# A fitted model's guesses for materials that may not exist

Y$_3$TaO$_7$ (C222$_1$, #20); ML-r²SCAN; VB1–VB2 splitting 0.10 eV
KLi$_4$I$_5$ (Immm, #71); ML-r2SCAN+rVV10; VB1–VB2 splitting 0.02 eV